Estimates for ideal, clean interfaces

## antifluorite Rh2P(110)/cubic LaZn(110) stack
ML-r2SCAN+rVV10 results
ideal work of separation: 3.22 J m⁻²

## cubic MgS(100)/cubic SrTiO3(100) stack
ML-r2SCAN+rVV10 results
ideal work of separation: 0.74 J m⁻²

## hexagonal Cr2AlC(10-10)/tetragonal CuGaSe2(101) stack
ML-r2SCAN+rVV10 results
remark: this method failed a lab check: work of separation
ideal work of separation: 1.35 J m⁻²

## fcc Al(111)/δ-UO3(100) stack
ML-r2SCAN+rVV10 results
remark: this method failed a lab check: work of separation
ideal work of separation: 1.77 J m⁻²

## hexagonal Ti5Si3(10-10)/orthorhombic CaTi2O4(001) stack
ML-r2SCAN+rVV10 results
ideal work of separation: 2.77 J m⁻²

## P63/mmc Ru(10-10) on C2/m CuAl(11-2)
ML-r2SCAN+rVV10 results
ideal work of separation: 4.23 J m⁻²

## orthorhombic NiSi(011)/hexagonal Zr(0001) stack
ML-r2SCAN+rVV10 results
ideal work of separation: 4.2 J m⁻²

## hexagonal Nb3S4(10-10)/α-V3S(101) stack
ML-r2SCAN+rVV10 results
ideal work of separation: 2.08 J m⁻²

## orthorhombic Sr2Ta2O7(010)/cubic KZnF3(100) stack
ML-r2SCAN+rVV10 results
ideal work of separation: 1.03 J m⁻²

## hcp Tl(0001)/cubic BaZrO3(100) stack
ML-r2SCAN+rVV10 results
remark: this method failed a lab check: work of separation
ideal work of separation: 0.61 J m⁻²

## rhombohedral B(10-11)/SiO2(101) [P41212] stack
ML-r2SCAN+rVV10 results
ideal work of separation: 3.4 J m⁻²

## Pm-3m CuAu3(111) on I4/mcm Ta2Si(112)
ML-r2SCAN+rVV10 results
ideal work of separation: 3.82 J m⁻²

## KCl(110) (rock salt type)–Y(0001) interface
ML-r2SCAN+rVV10 results
remark: this method failed a lab check: a work of adhesion's change between two substrates
ideal work of separation: 0.7 J m⁻²

## cubic ZrN(100)/fcc Pt(100) stack
ML-r2SCAN+rVV10 results
ideal work of separation: 4.32 J m⁻²

## Pb(111) on Ta2Si(112) (CuAl2 structure)
ML-r2SCAN+rVV10 results
remark: this method has passed no lab check, and failed one on pairs that react
ideal work of separation: 2 J m⁻²

## monoclinic NbAs2(20-1)/rhombohedral Ga3PO7(11-20) stack
ML-r2SCAN+rVV10 results
remark: this method failed a lab check: work of separation
ideal work of separation: 1.57 J m⁻²